Estimates, from a fitted model

Note that the room-temperature ML-estimated energy gap of C1 Ca1 Li2 (Pbca, No. 61) is 0.91 electronvolts.
Note that the room-temperature ML-estimated energy gap of ordered S0.5Te0.5Pb is 0.63 electronvolts.
Note that the room-temperature ML-estimated energy gap of PS11Tl3V2 is 1.21 electronvolts.
Note that the room-temperature ML-estimated energy gap of the vanadium titanium cobalt oxide V0.8Ti1.2Co2O7 is 1.59 electronvolts.
Note that the room-temperature ML-estimated energy gap of Eu1 Na1 P1 Se4 is 1.95 electronvolts.
Note that the room-temperature ML-estimated energy gap of ScV0.9I0.1O4 is 3.73 electronvolts.
Note that the room-temperature ML-estimated energy gap of Cs2LiSc0.9Al0.1I6 is 2.87 electronvolts.
Note that the room-temperature ML-estimated energy gap of ZnOCoS is 2.46 electronvolts.
Note that the room-temperature ML-estimated energy gap of In0.05Ga0.95N is 3.01 electronvolts.
Note that the room-temperature ML-estimated energy gap of the barium tantalum thulium oxide Ba2TaTmO6 is 4.58 electronvolts.
Note that the room-temperature ML-estimated energy gap of As1 Ba2 Bi1 Se5 (P21, No. 4) is 1.41 electronvolts.
Note that the room-temperature ML-estimated energy gap of the cobalt aluminum bromide CoAlBr4 is 3.21 electronvolts.
Note that the room-temperature ML-estimated energy gap of the europium praseodymium tin sulfide EuPrSn2S6 is 1.15 electronvolts.
Note that the room-temperature ML-estimated energy gap of Rb0.95Tl0.05Pt2S3 is 1.84 electronvolts.
Note that the room-temperature ML-estimated energy gap of LiVTe0.03As0.97O5 is 1.72 electronvolts.
Note that the room-temperature ML-estimated energy gap of Mo0.8W0.2S2 is 2.13 electronvolts.